{"compound": "Ta6O13(TeO3)2", "space_group": "P63/m", "system": "vacant Te site (Va_Te), Δμ at the growth limit of lowest defect ΔHf", "method": "ML-r²SCAN+rVV10 with HSE06 band edges", "remark": "further charges may be stable", "formation energy with Fermi level at valence band top (charge +2) [eV]": 0.16}
{"compound": "Ca3Ga2P4", "space_group": "C2/c", "system": "Ho atom occupying a Ga lattice site (Ho_Ga), Δμ at the growth limit of lowest defect ΔHf", "method": "ML-r²SCAN with HSE06 band edges", "remark": "further charges may be stable", "formation energy with Fermi level at valence band top (charge +2) [eV]": 2.34}